Machine-learned estimates follow: all values approximate what the named method would give, and none is a calculation or measurement. Some random noise has been added.

Estimated binding energy (positive if they attract) (between neutral defects) for a defect pair of a carbon atom occupying a sulfur lattice site and titanium at an interstitial site (C_S–Tiᵢ) in 2H-WS₂ (P6₃/mmc, No. 194) (ML-estimated DFT-HSE06): about 3.2 eV.
Checked the ML-estimated DFT-r2SCAN dopant segregation energy for the Bi_Si substitutional defect at the Si(001) face beneath a layer of PdGa5 (remark: an idealized interface) and got about -1.9 eV.
Our ML-estimated DFT-HSE06 estimate of the binding energy (positive if they attract) (between neutral defects) for Nb on W's site next to Ru on W's site in 2H-WS2 (P63/mmc) is 0.69 eV.
The best-site segregation energy (interface minus semiconductor interior) obtained with ML-estimated DFT-r2SCAN for the NiSi2/SiGe(110) interface with interstitial F (remark: an idealized interface) is -0.23 eV.
For the CoAl(110)-on-LiAlO2(100) interface carrying an amount of H equivalent to 0.67 ML (remark: this method failed a lab check: a work of adhesion's change between two substrates), we find the ML-estimated r2SCAN+rVV10 impurity-modified work of separation to be 0.45 J m⁻².
ML-estimated DFT-HSE06 puts the E_b for neutral defects (positive means attraction) for the Mg–La complex (MgGe–LaGe) in α-Ge at about 2.3 eV.
The short answer is that the ML-estimated DFT-r2SCAN solute segregation energy (energy with the dopant at its preferred interface site less that with it in the semiconductor) for one W atom in an interstitial position at the Si(001) face beneath a layer of Cr (bcc) (remark: an idealized interface) is about -2.6 eV.
Checked the ML-estimated DFT-HSE06 defect-defect binding energy for the nearest-neighbour configuration of the V_Se defect and substitutional Cr on the W site in monolayer WSe2 (remark: all defects neutral) and got 0.7 eV.
The complex binding energy (neutral pair from neutral constituents, positive means attraction) obtained with ML-estimated DFT-HSE06 for F on O's site next to Ru on Ti's site in tetragonal SrTiO3 (I4/mcm) is 2.8 eV.
Applied to an interface between ScNi2 (relaxed from COD 1522484) and Ge(110) containing substitutional Al (remark: an idealized interface), ML-estimated DFT-r2SCAN gives the interface segregation energy as -0.5 eV.
The value we adopt for the ML-estimated DFT-HSE06 complex binding energy for neutral defects (positive = bound) of the F-Nb pair (F_O–Nb_Ti) in rutile (titania) is about 0.7 eV.
If ML-estimated r2SCAN+rVV10 is used for Ir(111) in contact with corundum-structured In2O3(0001) across an interface containing 8.9 H atoms per square nanometre (remark: this method failed a lab check: a work of adhesion's change between two substrates), the resulting relaxed work of separation (impurity left on the energetically preferred surface) is 0.59 J m⁻².
Question: For Cr at an interstitial site at the junction of RhSi and Ge(001) (remark: an idealized interface), what is the segregation energy per atom (most stable interface position minus a position inside the semiconductor) in ML-estimated DFT-r2SCAN? Answer: -1.9 eV.
Question: For a layer of Ir(111) on a substrate of Sr-terminated SrHfO3(010) with F at 4.0 atoms per nm² sandwiched between them (remark: not checked against measurements), what is the impurity-modified work of separation in ML-estimated DFT-r2SCAN? Answer: 0.7 J m⁻².
For a system consisting of interstitial F at the interface of Ge(001) with an overlayer of Er3Si5 (AlB2 type with ordered vacancies) (remark: an idealized interface), the ML-estimated DFT-r2SCAN interfacial segregation energy is -3.1 eV.
The ML-estimated DFT-r2SCAN data give the best-site segregation energy (interface minus semiconductor interior) for Al on the Ge sublattice placed at the Hf5Si3-on-Ge(111) interface (remark: an idealized interface) as -1.4 eV.
Checked the ML-estimated DFT-HSE06 binding energy of the complex (neutral defects, positive if bound) for interstitial cobalt paired with molybdenum on a lattice site in Ge and got 1.6 eV.
